Rough figures, taken from calculations and perturbed at random.

Question: For an Ag–Cl defect pair (Ag_Zn–Cl_O) in wurtzite ZnO (#186), what is the lowest energy found relative to the nearest pair (charge 0, 3.79 Å apart) in approximate r²SCAN? Answer: 0.38 eV.
Evaluating the lowest energy found relative to the nearest pair (charge -1, 4.6 Å apart) for a Ga–Sn defect pair (Ga_Si–Sn_Ge) in zinc-blende Si0.5Ge0.5 (atomically ordered alloy) with approximate r²SCAN gives -0.21 eV.
We consider a F–Y defect pair (F_O–Y_Hf) in monoclinic HfO2, for which the approximate r²SCAN lowest energy found relative to the nearest pair (charge 0, 4.28 Å apart) is 0.43 eV.
In this work, the lowest energy found relative to the nearest pair (charge -1, 5.45 Å apart) for an As–Zn defect pair (As_Si–Zn_Si) in diamond cubic Si (#227) at the approximate r²SCAN level is 0.9 eV.
We report the approximate r²SCAN lowest energy found relative to the nearest pair (charge -1, 3.85 Å apart) for a Bi–Pt defect pair (Bi_Si–Pt_Si) in diamond cubic Si (remark: Bi_Si–Pt_Si(-1) has rearranged away from the named sites) as about 0.1 eV.
We report the approximate r²SCAN lowest energy found relative to the nearest pair (charge -1, 4.54 Å apart) for a Mg–P defect pair (Mg_Ga–P_N) in wurtzite GaN (remark: Mg_Ga–P_N can rearrange into a lower defect) as about -0.32 eV.
With exchange and correlation described by approximate r²SCAN, the lowest energy found relative to the nearest pair (charge +3, 4.54 Å apart) for an In–vacancy defect pair (In_Ga–Vac_N) in wurtzite GaN is 0.35 eV.
Note that the approximate r²SCAN lowest energy found relative to the nearest pair (charge +2, 5.68 Å apart) for a P–Sb defect pair (P_Ge–Sb_Ge) in alpha-Ge is -0.1 eV.
The approximate r²SCAN functional places the lowest energy found relative to the nearest pair (charge 0, 5.45 Å apart) for a Cd–Si defect pair (Cd_Ga–Si_Ga) in zinc-blende GaP at 0.2 eV.
The short answer is that the approximate r²SCAN lowest energy found relative to the nearest pair (charge +1, 3.61 Å apart) for a S–Sc defect pair (S_C–Sc_Si) in 4H-SiC is 0.54 eV.
If approximate r²SCAN is used for a F–Mo defect pair (F_O–Mo_In) in cubic In2O3, the resulting lowest energy found relative to the nearest pair (charge +4, 4.3 Å apart) is about -0.26 eV.
The lowest energy found relative to the nearest pair (charge 0, 5.67 Å apart) that approximate r²SCAN assigns to a Mg–Si defect pair (Mg_Ga–Si_Ga) in zinc-blende GaAs is 0.28 eV.
Our approximate r²SCAN estimate of the lowest energy found relative to the nearest pair (charge -1, 4.41 Å apart) for an Al–Si defect pair (Al_Ge–Si_Ge) in rutile GeO2 is about 0.09 eV.
According to approximate r²SCAN, the lowest energy found relative to the nearest pair (charge +2, 5.45 Å apart) for an O–S defect pair (O_P–S_P) in zinc-blende GaP equals about -0.11 eV.
